PtTe2/6H-SiC(0001) / ML-r2SCAN with HSE06 band edges (remark: this method failed a lab check) / barrier height ΦBn: 0.7 eV
Sc5SnTe4 (I4/m), Te_i diffusion, path: the easiest / ML-r2SCAN on a learned potential's paths / Em: 0.4 eV
Ca(OH)I (P6_3mc) / ML-GW (G0W0@r2SCAN) / predicted bandgap: 6.3 eV
SrCr(PO4)2 (C2/m), (110) surface plane / ML-RPBE / H adsorption energy (RPBE): -1.4 eV
AlTe2Bi (P-1) / ML-r2SCAN+rVV10 / predicted bandgap: 0.1 eV
α-In2Se3 monolayer (octahedral In down) on a Pd(111) electrode / ML-r2SCAN+rVV10 / unrelaxed work of adhesion: 1.6 J/m²
Ru(0001) on a Ti-terminated Ti3SiC2(0001) substrate / ML-r2SCAN+rVV10 (remark: this method failed a lab check) / work of separation: 5.7 J/m²
BaSrCuWO6 (Cm) / ML-DFT (r2SCAN) / average electron effective mass: 4 m₀
Zn2Ge5O12 (P21) / ML-DFT (r2SCAN) / predicted bandgap: 2.9 eV
Ra3SnO (Pm-3m), (100) surface plane / ML-r2SCAN+rVV10 / workfunction: 2.2 eV
SiGe (28.125% Ge)/In0.5Al0.5As0.4375Sb0.5625 heterostructure, strained to Si0.125Ge0.875 (110) / ML-HSE06 + spin-orbit coupling (remark: this method failed a lab check) / conduction band lineup (In0.5Al0.5As0.4375Sb0.5625 measured from Si0.71875Ge0.28125): 0.0 eV
LaAl0.5Sc0.5O3/Ba0.5Sr0.5TiO3 on SrTiO3(001) / an ML model of a dielectric-dependent hybrid + spin-orbit coupling (remark: this method failed a lab check) / conduction band lineup (Ba0.5Sr0.5TiO3 measured from LaAl0.5Sc0.5O3): -2.9 eV
Ba4TiIrO8 (Cmmm) / ML-DFT (r2SCAN) / εs: 23
ZrSiO4 (I4_1/a), scandium incorporated on the zirconium sublattice, at the defect's most favorable μ limit / ML-r2SCAN with HSE06 band edges (remark: further charges may be stable) / ΔHf (EF = E_VBM + Eg/2): -0.2 eV
CsLaP4O12 (P2_1) / ML-DFT (r2SCAN) / εs: 7
C3I2Br4NF13 (C2/m) / ML-hybrid DFT (HSE06) / predicted bandgap: 2.6 eV
Mo(100) [Im-3m] deposited on BPO4(100) [I-4] / ML-r2SCAN+rVV10 with HSE06 band edges (remark: this method failed a lab check) / barrier height ΦBn: 3.5 eV
Ca3MoO6 (P-42_1m) / ML-DFT (r2SCAN) / predicted bandgap: 2.8 eV
amorphous zirconium-niobium-boron (76 at.% Zr, 17 at.% Nb and 7 at.% B) / ML-DFT (r2SCAN) (remark: a learned potential made the glass) / dens.: 6.7 g/cm3
ZnNbN2 (I4_1/amd) / ML-r2SCAN, quasi-harmonic to first order / mean linear thermal expansion coefficient at 300 K from r2SCAN: 11 ×10⁻⁶ K⁻¹
Hf2Ti7AgN2 (Cm), (110) surface plane / ML-DFT (r2SCAN) / r²SCAN adsorption energy of H: -1.3 eV
K2PdSi5S12 (C2/m) / ML-DFT (r2SCAN) / mh: 4 m₀
ScGe(010) [Cmcm] deposited on CuGaS2(103) [I-42d] / ML-r2SCAN+rVV10 with HSE06 band edges (remark: this method failed a lab check) / barrier height ΦBn: 1.2 eV
FeB4/CdTe(001) / ML-DFT (r2SCAN) / energy per unit interface area: 1.9 J/m²